Rough figures, taken from calculations and perturbed at random.

Density functional theory with approximate r²SCAN puts the Gibbs free energy of grain boundary segregation for antimony in ruthenium at 500 K at about -0.8 eV.
When C on Al's site next to Ga on Al's site in α-Al2O3 (R-3c) (remark: C_Al–Ga_Al(-4) has rearranged away from the named sites; the host may rearrange around C_Al–Ga_Al(-4); C_Al–Ga_Al(-4) may not be converged; C_Al–Ga_Al(-5) can rearrange into a lower defect; C_Al–Ga_Al(-5) has rearranged away from the named sites; the host may rearrange around C_Al–Ga_Al(-5); some electrons of C_Al–Ga_Al(-5) may be the host's own; C_Al–Ga_Al(-5) may not be converged) is treated with approximate HSE06, the transition level ε(4−/5−) measured from the VBM is about 7.64 eV.
For the unrelaxed work of separation W_sep for monolayer Sb2Te3 on NbN(100), the approximate r²SCAN+rVV10 value is 1.34 J m-2.
The approximate HSE06 value of the transition level ε(2+/0) measured from the VBM for the O_{i}-O_{i} complex in 4H-silicon carbide (remark: O_i–O_i(+2) can rearrange into a lower defect) is about 0.2 eV.
Here the Schottky barrier Φn for Im-3m Li(100) on P42/mnm MgF2(100) (remark: this method failed a lab check: a barrier's change between two metals on one substrate) is given by approximate r²SCAN+rVV10 with HSE06 band edges as about 0.97 eV.
For a system consisting of the YAu/Si(111) contact (remark: this method failed its lab check), the approximate r²SCAN with HSE06 band edges Schottky barrier Φn is 0.6 eV.
Note that the approximate r²SCAN energy barrier for three-dimensional migration for Al migration by the interstitial mechanism in InP (F-43m, zinc-blende, charge +3) is 1.58 eV.
As for an InAlAs (68.75% In)/InGaAs (50% In) heterostructure on InP(001), the ΔEv (In0.6875Al0.3125As relative to In0.5Ga0.5As) with approximate HSE06 + SOC comes out at about -0.07 eV.
As for Zn on Y's site in cubic Y2O3 (Ia-3) (remark: the host may rearrange around Zn_Y(+1); the host may rearrange around Zn_Y(+2)), the transition level ε(2+/+) measured down from the CBM with approximate HSE06 comes out at 4.8 eV.
For the binding energy (> 0 is attractive) for (Mo_{In}–F_{i})^2+ formed from Mo_{In}^3+ + F_{i}^- for the Mo_{In}-F_{i} complex in c-indium(III) oxide (remark: Mo_In–F_i(+2) is lower with its parts further apart; F_i can rearrange into a lower defect), the approximate r²SCAN value is 1.14 eV.
Result for Si in place of Al or In at the interface of In0.5Al0.5As on InP(001) (1.43×10¹⁴ per cm²), approximate r²SCAN level, bulk-to-interface segregation energy ΔE_seg (In0.5Al0.5As bulk reference): about -0.3 eV.
Going by approximate r²SCAN, the segregation energy relative to bulk silicon for O as an interstitial at the interface of Si0.5Ge0.5 on Si(111) (0.65×10¹⁴ per cm²) (remark: the alloy is an ordered stand-in) should be -0.2 eV.
Density functional theory with approximate HSE06 + SOC puts the ΔEv (Al0.9375Ga0.0625As0.9375P0.0625 relative to Al0.6875Ga0.3125As0.9375P0.0625) for an Al0.9375Ga0.0625As0.9375P0.0625/Al0.6875Ga0.3125As0.9375P0.0625 heterostructure on GaAs(001) at about -0.1 eV.
For the VIr3/3C-SiC(100) contact (remark: this method failed its lab check), the Schottky barrier Φp expected from approximate r²SCAN with HSE06 band edges is 1.72 eV.
Q: What is the approximate HSE06 binding energy (> 0 is attractive) for neutral pair from neutral constituents for the Mg_{In}-Mg_{In} complex in bixbyite indium(III) oxide? A: 1.3 eV.
